| crystal | symmetry | case | method | remark | (+/0) defect level above the top of the valence band [eV] |
|---|---|---|---|---|---|
| Ge3N4 | P63/m | N on Ge's site | ML-DD-RSH-CAM | further charges may be stable | 1.29 |
| strontium metaniobate | P2_1/c | point defect W_{Nb} | ML-r2SCAN with HSE06 band edges | further charges may be stable | 3.96 |
| Mg4As6N12S | I-43m | point defect N_{i} | ML-HSE06 hybrid DFT | further charges may be stable | 1.67 |
| ordered CaSe0.5S0.5 | P-4m2 | point defect Tb_{Ca} | ML-r2SCAN with HSE06 band edges | further charges may be stable; 4f levels left out | 3.47 |
| Sr4Sb2O | I4/mmm | point defect Va_{Sb} | ML-HSE06 hybrid DFT | further charges may be stable | 1.61 |
| vanadium(V) oxide | Pnma | point defect Mo_{V} | ML-HSE06 hybrid DFT | further charges may be stable | 2.69 |
| Ag2Al2SeO3 | C2 | point defect Va_{Al} | ML-HSE06 hybrid DFT | further charges may be stable | 0.74 |
| inverse spinel magnesium gallate | P4_122 | point defect Au_{Mg} | ML-HSE06 hybrid DFT | further charges may be stable | 2.63 |
| magnesium pyrovanadate | P2_1/c | point defect N_{O} | ML-HSE06 hybrid DFT | further charges may be stable | 1.84 |
| lithia | Pn-3m | point defect Zr_{Li} | ML-r2SCAN with HSE06 band edges | further charges may be stable | 4.96 |
| Cd2SnSiAs4 | I-4 | V on Sn's site | ML-r2SCAN+rVV10 with HSE06 band edges | further charges may be stable | 0.05 |
| orthorhombic cadmium diphosphide | - | point defect O_{P} | ML-r2SCAN with HSE06 band edges | further charges may be stable | 1.03 |
| InSiSe3 | P-31m | point defect Br_{Se} | ML-DD-RSH-CAM | further charges may be stable | 1.89 |
| SrZnAsF | P4/nmm | point defect Fe_{Sr} | ML-HSE06 hybrid DFT | further charges may be stable | 0.11 |
| Cu2GaAlO4 | P-3m1 | interstitial H | ML-HSE06 hybrid DFT | further charges may be stable | 0.71 |
| silver tantalate | R-3c | point defect W_{Ta} | ML-DD-RSH-CAM | further charges may be stable | 3.17 |